| Compound | Space group | Method | Modulus of rigidity [GPa] |
|---|---|---|---|
| orthorhombic PrPtGa | Pnma, #62 | ML-DFT-r2SCAN | 26.9 |
| monoclinic ordered Sb0.5P0.5Ru3 | P2, #3 | ML-DFT-r2SCAN | 111 |
| orthorhombic Ti2FeCoSi | Imm2, #44 | ML-DFT-r2SCAN | 89 |
| trigonal Ba6Ti7Ta9O42 | P3, #143 | ML-DFT-r2SCAN | 55 |
| HgGa2Si2Se2 | R-3m | ML-DFT-r2SCAN | 15.9 |
| tetragonal La15Y4Sc | P4/m, #83 | ML-DFT-r2SCAN | 16.7 |
| RhGeSe | P213 | ML-DFT-r2SCAN | 57 |
| Ta7MoAs8 | P-62m | ML-DFT-r2SCAN | 102 |
| Fe6CAs2 | P-3m1 | ML-DFT-r2SCAN | 45.0 |
| rhombohedral Y3TaAl8 | R3m, #160 | ML-DFT-r2SCAN | 81 |
| hexagonal Ni7Si | P-6m2, #187 | ML-DFT-r2SCAN | 83 |
| tetragonal Ti2Al2CoRe15Ir4 | P-4m2, #115 | ML-DFT-r2SCAN | 147 |